Compound & Space group & System & Theory & Remark & Result \\
\hline
Sc6GePIr16 & C2/m & - & ML-r2SCAN & - & mean sound velocity v_m 2.87 km/s \\
Ba2Cr6Cd3Sb4Te20 & P-1 & - & ML-r2SCAN+rVV10 shifted to the HSE06 gap & - & coefficient of direct absorption for 589 nm light 28.9 per μm \\
Ca5Th5Ga6 & R3m & - & ML-r2SCAN & - & interband ε_2 at 0.75 eV 41.1 \\
Ni6V2Mo2O17 & R32 & - & ML-r2SCAN+U & - & VB1–VB2 splitting in the spin channel of the VBM 0.010 eV \\
La2LuCaN & P4mm & - & ML-r2SCAN+rVV10 & - & lightness in the CIE L*a*b* color space 78.2 \\
CaScPd6 & P4/mmm & - & ML-r2SCAN & - & optical absorption per unit volume of a small spherical particle in water between 400 and 700 nm 11.9 μm²/μm³ \\
TiNi15Si4 & P4/mmm & - & ML-r2SCAN & - & interband ε_2 at 0.5 eV 34.8 \\
Cu4Zn3 & Immm & - & ML-r2SCAN & - & incompressibility K 136 GPa \\
CsY2Ag3Se5 & Cmcm & - & ML-r2SCAN+rVV10 shifted to the HSE06 gap & - & birefringence Δn at 589 nm 0.147 \\
BaCoOS & Cmcm & - & ML-r2SCAN & - & mean energy of the longitudinal polar phonons 37.4 meV \\
Ti8Nb3SbO26 & P1 & - & ML-r2SCAN & - & F_vib(50 K) 72.2 meV atom⁻¹ \\
Sr2PdPtN2 & Pmmm & - & ML-r2SCAN & - & ε′(633 nm) 1.6 \\
Ga2MnF11 & C2/c & - & ML-r2SCAN+U & - & square root of the mean-square Fermi velocity 0.735 ×10⁵ m/s \\
Ta4Ga2PbO9 & I4mm & - & ML-r2SCAN & - & elastic tensor component C11 358 GPa \\
C6H8ClCuS2 & P21/c & - & ML-r2SCAN & - & r2SCAN gap without SOC 2.19 eV \\
Li3Sr2Si6O6N6F & P63/m & temp. 300 K & ML-r2SCAN & - & thermal-conductivity-weighted median phonon group velocity 3.38 km/s \\
La3MgZn6 & P21/m & - & ML-r2SCAN & - & Young's modulus (Y) 53 GPa \\
Co2TiAu & Fm-3m & - & ML-r2SCAN & - & elastic tensor component C12 135 GPa \\
Cs3SbPo4 & I-42m & temp. 300 K & ML-r2SCAN & - & % of heat-carrying phonon scattering from 4ph processes 18.0 \\
YTiS2O2 & P-1 & - & ML-r2SCAN & - & r2SCAN gap without SOC 1.06 eV \\
Ba2La4Y3O9 & P21/m & - & ML-r2SCAN+rVV10 & - & magnetic moment 0.001 Bohr magnetons per atom \\
Rb3AgNp2O9 & P-3m1 & - & ML-r2SCAN + SOC & - & magnitude of the conduction-band spin splitting 0.0 meV \\
Ag2Au5C5 & C2/m & - & ML-r2SCAN & - & largest principal value of ω_p 4.66 eV \\
alpha-cuprous aluminum tetrachloride & - & H_i, Δμ at the growth limit of lowest defect ΔH_f & ML-r2SCAN with HSE06 band edges & further charges may be stable & defect formation energy of the 0 charge state for E_F at the valence band edge 2.17 eV \\